Rough figures, taken from calculations and perturbed at random.

Approximate PBE0 pair binding energy for (Mg_Hf–W_Hf)⁺ formed from Mg_Hf⁻ + W_Hf²⁺ (positive = bound) for Mg incorporated on the Hf sublattice next to W incorporated on the Hf sublattice in monoclinic ordered Hf0.5Zr0.5O2 (#7, alloy with ordered site occupancy): about 0.53 eV.
The approximate r²SCAN unrelaxed interfacial separation energy per unit area for a Co3Ga/Al2O3 gate stack (remark: a learned potential made the glass) is about 1.2 J/m^2.
Applied to Fe hopping between interstitial positions in ordered zincblende Si0.5Ge0.5 (q = 0, unpaired electrons: 2) (remark: The search reached its limit of time before it had tried every likely hop, so a lower path is likelier than usual), approximate HSE gives the barrier to long-range migration in three dimensions as about 0.41 eV.
When substitutional Pb on Ge or Si sites at the Si0.5Ge0.5/Ge(001) interface (1.55×10¹⁴ cm⁻²) (remark: the alloy is an ordered stand-in) is treated with approximate r²SCAN, the impurity energy at the interface relative to the Ge interior is -0.03 eV.
The approximate HSE prediction for the pair binding energy for (Ti_Si–H_i)⁺ formed from Ti_Si⁰ + H_i⁺ (positive = bound) of Ti incorporated on the Si sublattice next to an interstitial H atom in β-silicon nitride is about 0.19 eV.
For Se substituting for Si in plane 1 (site 1, 4 Si neighbors) at the a-Ni0.50Si0.50/Si interface, sample 3, we find the approximate r²SCAN (VASP, unrelaxed) E_seg relative to the bulk to be -1.23 eV.
